# Values estimated by a neural network for possibly hypothetical materials

ML-r2SCAN+rVV10 run on GaIr2Ta2Ge (I-42d) finished: elastic shear modulus = 66 GPa
ML-DFT-r2SCAN run on WGaLaO6 (P63/m) finished: r2SCAN electronic dielectric constant = 4.32
ML-DFT-HSE06 run on a-Ge29Si18Sb22S31 (at.%) (remark: a learned potential made the glass) finished: estimated electronic gap not counting tail states = 1.67 eV
ML-r2SCAN+rVV10 run on CuPd(110)/tungsten disilicide (101) (remark: this method failed a lab check) finished: W_sep = 3.79 J/m2
ML-DFT-r2SCAN run on Co6TaTi5 (Cmmm), (132) surface plane finished: surface energy = 2.38 J/m2
ML-DFT-HSE06 run on InAgSe2 (I-42d), cobalt substitutional on indium (remark: further charges may be stable) finished: donor level (+1/0) above E_v = 0.01 eV
ML-DFT-r2SCAN run on W, dilute Ru dopant finished: solution energy relative to the elemental solute = 0.86 eV
ML-DFT-HSE06 run on Mg3Al4In2Si3C9 (Pm) finished: estimated electronic band gap = 2.12 eV
ML-DFT-HSE06 run on CrAlY2S6 (P21/c), (010) surface plane, from the bulk band edges finished: IP = 6.70 eV
ML-evGW0 run on W6YNa3O21 (C2/c) finished: estimated electronic band gap = 5.90 eV
ML-r2SCAN with hybrid band edges run on 4H-SiC/amorphous N0.8Pr0.2O2.3 interface (remark: a learned potential made the glass; this method failed a lab check; 4f levels left out) finished: conduction-band offset ΔE_c (N0.8Pr0.2O2.3 minus 4H-SiC) = 1.72 eV
ML-r2SCAN+rVV10 with HSE06 band edges run on CoGa(111) (Pm-3m) contact to lanthanum oxytelluride (101) (I4/mmm) (remark: this method failed a lab check) finished: n-type SBH = 1.46 eV
ML-r2SCAN+rVV10 run on Ac2S3 (P-3m1), (10-10) surface finished: surface energy = 0.82 J/m2
ML-DFT-r2SCAN run on NiCuYB2 (P-31m), (0001) surface plane finished: vacuum work function = 3.53 eV
ML-DFT-r2SCAN run on Zr2Rh3Sn2 (R3m) finished: elastic shear modulus = 56 GPa
ML-r2SCAN+rVV10 with HSE06 band edges run on LiC(112) (Immm) on a dysprosium oxide (110) (Ia-3) substrate (remark: 4f levels left out) finished: valence band offset ΔE_v (positive if lower in Dy2O3) = -0.05 eV
ML-r2SCAN+U run on RuMoOCl2 (P4/mmm) finished: m_h* = 0.65 m_e
ML-DFT-r2SCAN run on ScPdLaS3 (P21/m) finished: heat of formation = -1.92 eV atom⁻¹
ML-DFT-r2SCAN run on thallium/gallium phosphide (110) contact finished: energy per unit interface area = 0.86 J/m2
ML-r2SCAN+rVV10 run on BaPd3Au9 (C2/m) finished: elastic shear modulus = 31.5 GPa
ML-r2SCAN+rVV10 with HSE06 band edges run on platinum(100)/1L-GaS contact (remark: this method failed a lab check) finished: n-type SBH = 1.11 eV
ML-DFT-r2SCAN run on YBi2F11 (Ibam) (remark: without LO-TO splitting) finished: top zone-centre optical mode = 547 cm⁻¹
ML-DFT-r2SCAN run on Zn2Pd2Hf (C2/c), neutral missing palladium atom, Pd-rich finished: ΔE_f = 2.11 eV
ML-r2SCAN on a learned potential's paths run on RhPd8Ag2Y9Ca6 (R3m), V_Y migration, path: the easiest finished: diffusion barrier = 0.88 eV